Estimated by a model fitted to DFT

formula; symmetry; case; theory; remark; result
bixbyite In2O3; -; nearest-neighbour configuration of substitutional Ti on the In site and Re occupying one In site; estimated HSE06; shallow levels aren't counted; transition level below conduction band (+4/+3) 0.96 eV
α-quartz SiO2; -; Te_O with a neighbouring V_O carrying total charge 0; ML-HSE06; -; migration barrier 5.1 eV
YF3; Pnma; Hf interstitial in charge state +2, orthorhombic; surrogate r2SCAN; -; diffusion barrier 1.94 eV
o-HfO2; Pca21; substitutional Ti on the Hf site with the As-on-O substitution as its nearest neighbour; ML-estimated HSE06; shallow levels aren't counted; position of the +5/+3 level above the VBM 1.66 eV
HfZrO4; Pc; Ca substituting for Zr paired with Sc at a site normally held by Hf at nearest-neighbour distance, an ordered alloy; estimated HSE06; -; binding energy (positive if they attract) (Fermi level at the host's own trapped hole's level) 0.96 eV
diamond cubic Si; -; nearest-neighbour configuration of Sr substituting for Si and Ge occupying one Si site; ML-estimated HSE06; -; binding energy of the complex formed via Ge_Si(0) + Sr_Si(+2) → Ge_Si–Sr_Si(+2) 0.28 eV
ZrN; -; Be on Zr moving with a neighbouring V_Zr, rock-salt; ML-r2SCAN; -; hopping barrier for long-range diffusion 3.1 eV
zinc-blende GaSb; -; Ge_Ga-Hf_Ga complex; ML-predicted HSE06; shallow levels aren't counted; +2/0 charge-state transition energy above the VBM 0.73 eV
anatase TiO2; -; Mo atom at an interstitial site, q = +3; estimated r2SCAN; -; diffusion barrier 1.48 eV
α-Al2O3; -; nearest-neighbour pair of Li on the Al sublattice and the Cl_O substitutional defect; ML-estimated HSE06; shallow levels aren't counted; transition level above valence band (0/-1) 1.36 eV
zinc-blende SiGe; F-43m; nearest-neighbor pair of In in place of one Si atom and Be in place of one Si atom, an ordered alloy; ML-HSE06; -; Fermi-level-dependent binding energy at mid-gap -0.53 eV
bixbyite Y2O3; -; As interstitial carrying total charge +5; estimated HSE06; -; migration barrier 2.11 eV
zinc-blende GaAs; F-43m; Fe on Ga's site next to Si on As's site; estimated HSE06; -; binding energy (positive if they attract) (between neutral defects) 0.28 eV
wurtzite AlN; -; one Ge atom in place of a host Al atom next to Mn substituting for Al; ML-HSE06; shallow levels aren't counted; E(+1/0) − E_VBM 1.75 eV
CdTe; F-43m; migration of interstitial tungsten, zinc-blende, charge 0; ML-r2SCAN; -; migration barrier 0.76 eV
wurtzite BeO; -; single Ga atom replacing Be adjacent to Ti on the Be sublattice; ML-predicted HSE06; shallow levels aren't counted; transition level above valence band (+3/+2) 3.19 eV
wurtzite ZnO; -; As on the O sublattice and substitutional Al on the Zn site side by side; ML-estimated HSE06; -; fixed-charge binding energy for Al_Zn(+1) + As_O(0) → Al_Zn–As_O(+1) 0.05 eV
monoclinic ZrO2; -; Ca on the Zr sublattice paired with a single Mo atom replacing Zr at nearest-neighbour distance; surrogate HSE06; -; binding energy with pair and constituents neutral 4.5 eV
4H-SiC; P63mc; Lu on C's site next to O on C's site; surrogate HSE06; -; binding energy of the pair in charge state +2 1.28 eV
2H-WSe2; -; nearest-neighbour pair of one Ca atom in place of a host W atom and an extra Li atom between lattice sites; ML-estimated HSE06; -; binding energy of the complex formed via Ca_W(-1) + Li_i(+1) → Ca_W–Li_i(0) 0.67 eV
Si2N2O; Cmc21; Hf in interstitial configuration with charge +4, orthorhombic; estimated HSE06; -; hopping barrier for long-range diffusion 1.54 eV
C; Fd-3m; nearest-neighbor pair of an extra, interstitial Ni atom and S on the C site; ML-HSE06; -; defect-pair binding energy for S_C(+1) + Ni_i(0) → S_C–Ni_i(+1) 1.45 eV
cubic BAs; F-43m; C-on-As substitution directly beside Ga occupying one B site; surrogate HSE06; -; E_B (neutral) 0.46 eV
hafnon, HfSiO4; -; nearest-neighbor pair of Mg in place of one Si atom and Al in place of one Hf atom; estimated HSE06; shallow levels aren't counted; -2/-3 charge-state transition energy above the VBM 2.42 eV
cubic BN; -; Hf-on-B substitution paired with K at a site normally held by B at nearest-neighbour distance; ML-predicted HSE06; -; binding energy (positive if they attract) (Hf_B(+1) + K_B(-1) → Hf_B–K_B(0)) 1.67 eV
hexagonal La2O3; -; N occupying one O site next to substitutional Si on the La site; surrogate HSE06; -; binding energy (attraction positive) for N_O(-1) + Si_La(-1) → N_O–Si_La(-2) 0.38 eV
rhombohedral perovskite LaAlO3; -; one C atom in place of a host O atom paired with Y substituting for Al at nearest-neighbour distance; surrogate HSE06; -; binding energy (positive if they attract) (C_O(-2) + Y_Al(0) → C_O–Y_Al(-2)) 0.01 eV
wurtzite GaN; P63mc; Ge_Ga-Hf_Ga pair; ML-estimated HSE06; -; binding energy at E_F = the valence band's top -0.44 eV
rutile SnO2; -; N on the O sublattice and a single Br atom replacing O on neighbouring sites; estimated HSE06; -; binding energy of the pair in charge state +2 0.55 eV
cuprite (cuprous oxide); -; defect pair of interstitial vanadium and interstitial beryllium; ML-estimated DFT-HSE06; shallow levels aren't counted; transition level above valence band (+1/0) 1.65 eV
CaF2; Fm-3m; Pd interstitial with charge +2, fluorite-type; surrogate HSE06; -; rate-limiting migration barrier 2.16 eV
WS2; -; Zr interstitial, q = +1, bulk 2H; ML-r2SCAN; -; activation energy for migration 1.72 eV